Surrogate-model predictions

La5Hf5CuRu6 (P4/mmm) | ML-DFT-r2SCAN | estimated band gap 0.00 eV
Ga$_{2}$IrSc$_{5}$ (I4/mcm, #140) | ML-DFT-r2SCAN | estimated band gap 0.00 eV
Mg$_{2}$O$_{6}$PbU (R$\bar{3}$, #148) | ML-r²SCAN+rVV10 | estimated band gap 1.83 eV
K2CoCl4 (P21/c) | ML-r²SCAN+U+rVV10 | estimated band gap 3.73 eV
Sr2Mg3AlZn3In (P-4m2) | ML-DFT-r2SCAN | estimated band gap 0.00 eV
Mn$_{2}$Ni$_{36}$Ru$_{6}$Ti$_{3}$Zr (P1, #1) | ML-DFT-r2SCAN | estimated band gap 0.00 eV
CuSr (Cmcm, #63) | ML-r²SCAN+rVV10 | estimated band gap 0.00 eV
CaK$_{2}$O$_{6}$Se$_{2}$ (R$\bar{3}$, #148) | ML-r²SCAN+rVV10 | estimated band gap 4.84 eV
Ba6SrMg (I4/mmm) | ML-DFT-r2SCAN | estimated band gap 0.00 eV
Co$_{6}$FeHfTh (R3m, #160) | ML-DFT-r2SCAN | estimated band gap 0.00 eV
C$_{15}$H$_{11}$NS$_{2}$ (P$\bar{1}$, #2) | ML-r²SCAN+rVV10 | estimated band gap 2.28 eV
BaSb$_{2}$Zn (I4/mmm, #139) | ML-DFT-r2SCAN | estimated band gap 0.00 eV
O$_{6}$PrTm$_{3}$ (P2$_{1}$/m, #11) | ML-DFT-r2SCAN (remark: 4f levels left out) | estimated band gap 3.69 eV
Ba$_{3}$F$_{2}$In$_{2}$O$_{5}$ (I4/mmm, #139) | ML-DFT-r2SCAN | estimated band gap 2.42 eV
Ge$_{7}$Mn$_{11}$RhSn$_{18}$ (P1, #1) | ML-DFT-r2SCAN | estimated band gap 0.00 eV
AsEr$_{4}$MgTe$_{2}$ (P2/m, #10) | ML-r²SCAN+rVV10 (remark: 4f levels left out) | estimated band gap 0.00 eV